SrSc2Se4 (space group P2/m) by ML-r²SCAN+rVV10 shifted to the HSE06 gap -> birefringence at 589 nm 0.32
K3Al3Zn6Fe2F30 (space group P2) by ML-r²SCAN+U shifted to the HSE06 gap -> birefringence at 589 nm 0.0132
Te₁₀H₁₅N₃O₈ (space group P1) by ML-r²SCAN+rVV10 shifted to the HSE06 gap -> birefringence at 589 nm 0.219
Ba₂SrWN₄ (space group Pmmn) by ML-r²SCAN shifted to the HSE06 gap -> birefringence at 589 nm 0.070
NaCaP₃O₉ (space group Pnma) by ML-r²SCAN shifted to the HSE06 gap -> birefringence at 589 nm 0.0194
BaAl2ZrO6 (space group P-1) by ML-r²SCAN shifted to the HSE06 gap -> birefringence at 589 nm 0.045
HfOTe (space group P4/nmm) by ML-r²SCAN+rVV10 shifted to the HSE06 gap -> birefringence at 589 nm 0.78
SiSn₂Mo₂O₉ (space group I4̄) by ML-r²SCAN shifted to the HSE06 gap -> birefringence at 589 nm 0.104
Cs₂KZn₂F₇ (space group I4/mmm) by ML-r²SCAN shifted to the HSE06 gap -> birefringence at 589 nm 0.0016
C₁₄H₁₀Cl₂N₂O (space group P1̄) by ML-r²SCAN+rVV10 shifted to the HSE06 gap -> birefringence at 589 nm 0.50
PmEuI₅ (space group P4₂mc) by ML-r²SCAN+rVV10 shifted to the HSE06 gap -> birefringence at 589 nm 0.066
Cs2CeOsBr3Cl9 (space group P-6m2) by ML-r²SCAN+rVV10 shifted to the HSE06 gap -> birefringence at 589 nm 0.45
Na₂Ti₄S₉ (space group C2/m) by ML-r²SCAN shifted to the HSE06 gap -> birefringence at 589 nm 1.01
ThI₂F (space group R3m) by ML-r²SCAN+rVV10 shifted to the HSE06 gap -> birefringence at 589 nm 0.56
C₄H₉Cl₃K (space group P2₁/m) by ML-r²SCAN+rVV10 shifted to the HSE06 gap -> birefringence at 589 nm 0.034
MnP₃O₉ (manganese(III) metaphosphate) (space group C222₁) by ML-r²SCAN+U shifted to the HSE06 gap -> birefringence at 589 nm 0.140
H₂₉C₁₄N₇O₁₇ (space group P1̄) by ML-r²SCAN+rVV10 shifted to the HSE06 gap -> birefringence at 589 nm 0.30
C₁₈H₃₂CuN₂O₈P₂ (space group P1̄) by ML-r²SCAN+rVV10 shifted to the HSE06 gap -> birefringence at 589 nm 0.187
KPaTeO6 (space group Imma) by ML-r²SCAN shifted to the HSE06 gap -> birefringence at 589 nm 0.029
RaUTeO₆ (space group P312) by ML-r²SCAN shifted to the HSE06 gap -> birefringence at 589 nm 0.220
Ga2P2HCl (space group Pmn21) by ML-r²SCAN+rVV10 shifted to the HSE06 gap -> birefringence at 589 nm 0.168
TlAg(CrO4)2 (space group C2/m) by ML-r²SCAN shifted to the HSE06 gap -> birefringence at 589 nm 0.30
MoAlO5 (space group C2/c) by ML-r²SCAN+U shifted to the HSE06 gap -> birefringence at 589 nm 0.26
Rb2NaNpSe4 (space group P2/m) by ML-r²SCAN+rVV10 shifted to the HSE06 gap -> birefringence at 589 nm 0.61